Read every value below as a machine-learned estimate of what the stated method would give, not as a calculation or measurement. Some random noise has been added.

What does ML-estimated HSE06 give for the pair stabilization energy (energy saved by combining two neutral defects into a neutral complex) of the first-neighbour pair formed by B occupying one Ge site and substitutional Na on the Ge site in SiGe, ordered as zinc blende (the real alloy is random)? 0.8 eV.
The ML-estimated HSE06 functional places the neutral-pair binding energy (positive when the pair is more stable than its separate neutral parts) for the first-neighbour pair formed by interstitial Ru and the Co_i defect in SiGe, ordered as zinc blende (the real alloy is random) at about 0.83 eV.
Checked the ML-estimated HSE06 pair stabilization energy (energy saved by combining two neutral defects into a neutral complex) for the S_Ge substitutional defect and As occupying one Ge site side by side in SiGe, ordered as zinc blende (the real alloy is random) and got 0.3 eV.
The table lists the ML-estimated HSE06 neutral-pair binding energy for the nearest-neighbour configuration of Se occupying one Si site and Ni on the Ge sublattice in SiGe, ordered as zinc blende (the real alloy is random) as 1.8 eV.
ML-estimated HSE06 trap binding energy (last interstitial only, all species neutral, positive if trapped) for silicon containing interstitial Mn attached to a vacant site bordered by one Te in substitutional positions: 3.0 eV.
For reference, the ML-estimated HSE06 complex binding energy (sum of the two neutral formation energies minus that of the neutral pair) for the 1NN complex of a single W interstitial with the Sn_Si substitutional defect in Si is about 0.4 eV.
If ML-estimated HSE06 is used for one Sc atom in place of a host Si atom and B substituting for Si in adjacent positions in the silicon lattice, the resulting binding energy (energy released when two neutral defects form a neutral pair) is 1.2 eV.
As for a pair of adjacent defects in germanium comprising a single N interstitial and Re at a site normally held by Ge, the binding energy (neutral pair relative to its separate neutral parts, positive if bound) with ML-estimated HSE06 comes out at about 2.4 eV.
If you need the attachment energy (one extra neutral interstitial joining a neutral cluster, positive if bound) for Hf at an interstitial site held at a vacant site bordered by four In in substitutional positions in Si (Fd-3m), ML-estimated HSE06 gives about 1.2 eV.
Property: trapping energy (energy released when the neutral cluster binds one more neutral interstitial); system: the Nb_i defect attached to the vacancy-dopant cluster Zn3V in Si (Fd-3m); ML-estimated HSE06 value: 2.3 eV.
Next is an extra Ta atom between lattice sites in the first coordination shell of a single La atom replacing Ge in Ge (Fd-3m), where ML-estimated HSE06 puts the association energy (energy released on pairing, with all species neutral) at 2.4 eV.
ML-estimated HSE06 puts the neutral complex binding energy for Ta substituting for Si with Sc at an interstitial site as its nearest neighbour in SiGe (F-43m) at 2.3 eV.
With ML-estimated HSE06, the binding energy for SiGe with a single Pd atom replacing Ge sitting right next to Bi on the Ge sublattice (remark: all defects neutral) is 1.5 eV.
ML-estimated HSE06 puts the cumulative binding energy for a monovacancy with three As and one Si substituted in its first shell in Ge (Fd-3m) (remark: all defects neutral) at 4.4 eV.
ML-estimated HSE06 predicts the interstitial detachment energy (cost of moving the added interstitial far from the cluster, all species neutral) for a single Pd interstitial trapped by the dopant-decorated vacancy In4V in germanium to be 1.3 eV.
Note that the ML-estimated HSE06 pair dissociation energy (energy needed to split the neutral pair into isolated neutral defects) for Co occupying one Ge site and one Zr atom in an interstitial position on neighbouring sites in SiGe, ordered as zinc blende (the real alloy is random) is 2.2 eV.
In this work, the trap binding energy (last interstitial only, all species neutral, positive if trapped) for a vacancy whose nearest neighbours include three Ga in germanium after capturing B at an interstitial site at the ML-estimated HSE06 level is 5.27 eV.
If ML-estimated HSE06 is used for one Ta atom in an interstitial position directly beside the C_Si substitutional defect in SiGe, ordered as zinc blende (the real alloy is random) (remark: all defects neutral), the resulting pairwise binding energy is 0.6 eV.
